Estimates for ideal, clean interfaces

[ML-predicted r2SCAN+rVV10] KLaTe2(10-14) [R-3m] with a TaSb2(10-1) [C2/m] overlayer (remark: this method failed a lab check: work of separation): interfacial work of separation = 0.4 J/m^2
[ML-predicted r2SCAN+rVV10] FeAl3Si2(110) [Pbcn] with an Au(110) [Fm-3m] overlayer: interfacial work of separation = 2.71 J/m^2
[ML-predicted r2SCAN+rVV10] TiSi(001) [Pnma] with a Cr3Si(110) [Pm-3n] overlayer: interfacial work of separation = 4.57 J/m^2
[ML-predicted r2SCAN+rVV10] Pnma NiSi(111) on R-3m RbLuO2(10-14) (remark: this method failed a lab check: work of separation): interfacial work of separation = 1.07 J/m^2
[ML-predicted r2SCAN+rVV10] Sb(0001)/Ti-terminated CaTiO3(010) (orthorhombic perovskite structure) interface (remark: this method failed a lab check: a work of adhesion's change between two substrates): interfacial work of separation = 0.36 J/m^2
[ML-predicted r2SCAN+rVV10] Ni3Sn4(100) [C2/m] with a ZrRu(111) [Pm-3m] overlayer: interfacial work of separation = 3.81 J/m^2
[ML-predicted r2SCAN+rVV10] PdAs2(111) [Pa-3] with a V2AlC(0001) [P63/mmc] overlayer: interfacial work of separation = 3.75 J/m^2
[ML-predicted r2SCAN+rVV10] CuAlO2(01-12) [R-3m] with a Cu3AsS4(110) [Pmn21] overlayer: interfacial work of separation = 0.42 J/m^2
[ML-predicted r2SCAN+rVV10] P63/mmc NbSe2(0001) on Pm-3m YMg(110): interfacial work of separation = 2.39 J/m^2
[ML-predicted r2SCAN+rVV10] Ca2Si(001) [Pnma] with a Ga4GeO8(001) [C2/m] overlayer: interfacial work of separation = 1.71 J/m^2
[ML-predicted r2SCAN+rVV10] P4/mmm TiAl(101) on Fm-3m Pt(100): interfacial work of separation = 5.8 J/m^2
[ML-predicted r2SCAN+rVV10] LiI(111) [Fm-3m] with an Au(110) [Fm-3m] overlayer (remark: this method failed a lab check: work of separation): interfacial work of separation = 0.71 J/m^2
[ML-predicted r2SCAN+rVV10] Pnma CaSnO3(001) on P-4m2 HgCdTe2(100) [zincblende (110)]: interfacial work of separation = 0.59 J/m^2
[ML-predicted r2SCAN+rVV10] Be(0001) [P63/mmc] with a CoGa3(100) [P42/mnm] overlayer: interfacial work of separation = 2.23 J/m^2
[ML-predicted r2SCAN+rVV10] C(100) [Fd-3m] with a MnIr(110) [P4/mmm] overlayer (remark: this method failed a lab check: work of separation): interfacial work of separation = 5.5 J/m^2
[ML-predicted r2SCAN+rVV10] Pb2OClF(001) [Cmme] with a Hf(0001) [P63/mmc] overlayer (remark: this method failed a lab check: work of separation): interfacial work of separation = 2.04 J/m^2
[ML-predicted r2SCAN+rVV10] Ge(111) [Fd-3m] with a KPrTe2(0001) [R-3m] overlayer: interfacial work of separation = 0.32 J/m^2
[ML-predicted r2SCAN+rVV10] V(110)/Y2Si2O7(111) (thortveitite structure) interface (remark: this method failed a lab check: a work of adhesion's change between two substrates): interfacial work of separation = 1.81 J/m^2
[ML-predicted r2SCAN+rVV10] Cd2GeAs4(001) [Pnma] with an Au(111) [Fm-3m] overlayer (remark: this method failed a lab check: work of separation): interfacial work of separation = 1.2 J/m^2
[ML-predicted r2SCAN+rVV10] TaGe2(10-11) [P6222] with a LaCu2(10-11) [P6/mmm] overlayer: interfacial work of separation = 2.42 J/m^2
[ML-predicted r2SCAN+rVV10] Cu(100) [Fm-3m] with a TiGe2(111) [Fddd] overlayer: interfacial work of separation = 2.69 J/m^2
[ML-predicted r2SCAN+rVV10] Ca3V2O8(11-2) [C2/m] with a HfSiO4(101) [I41/amd] overlayer: interfacial work of separation = 1.77 J/m^2
[ML-predicted r2SCAN+rVV10] P4/mmm PdHg(101) on P6/mmm ScB2(10-11): interfacial work of separation = 2.35 J/m^2
[ML-predicted r2SCAN+rVV10] Ba2PCl(10-14) [R-3m] with a Ta5B6(010) [Cmmm] overlayer (remark: this method failed a lab check: work of separation): interfacial work of separation = 1.97 J/m^2
[ML-predicted r2SCAN+rVV10] SrCaSi(001) [Pnma] with a TiSi2(001) [Fddd] overlayer (remark: this method failed a lab check: work of separation): interfacial work of separation = 1.61 J/m^2
[ML-predicted r2SCAN+rVV10] RbSmO2(10-11) [R-3m] with a TaB(111) [Cmcm] overlayer (remark: this method failed a lab check: work of separation): interfacial work of separation = 0.66 J/m^2
[ML-predicted r2SCAN+rVV10] Fm-3m SrF2(110) on Cmcm InVO4(001): interfacial work of separation = 1.3 J/m^2
[ML-predicted r2SCAN+rVV10] Ti(0001)/C-terminated W2C(110) (ζ-Fe2N structure) interface (remark: this method has passed no lab check, and failed one on pairs that react): interfacial work of separation = 5.37 J/m^2
[ML-predicted r2SCAN+rVV10] Sr4As2O(001) [I4/mmm] with a LaRh2(100) [Fd-3m] overlayer (remark: this method failed a lab check: work of separation): interfacial work of separation = 1.64 J/m^2
[ML-predicted r2SCAN+rVV10] CaO(100) [Fm-3m] with a CoGe(110) [C2/m] overlayer (remark: this method failed a lab check: work of separation): interfacial work of separation = 0.84 J/m^2
[ML-predicted r2SCAN+rVV10] AlGaN2(100) [Pmc21] [wurtzite (11-20)] with a K3P(10-10) [P63/mmc] overlayer: interfacial work of separation = 0.74 J/m^2
[ML-predicted r2SCAN+rVV10] TaAs2(10-1) [C2/m] with an YAg(111) [Pm-3m] overlayer: interfacial work of separation = 2.6 J/m^2